Calculated results with some random noise added

crystal & space group & case & theory & remark & binding energy of the complex (energy released on pairing) for Fermi level at the host's own trapped hole's level [eV] \\
\hline
HfO$_2$ & Pca2$_1$ & defect pair of a nitrogen substitutional on oxygen and a magnesium substitutional on hafnium & approximate DFT-HSE06 & the host may rearrange around Mg_Hf–N_O(+5); Mg_Hf–N_O(+5) may not be converged; the host may rearrange around Mg_Hf(+1); the host may rearrange around N_O(+7); N_O(+7) may not be converged & 1.76 \\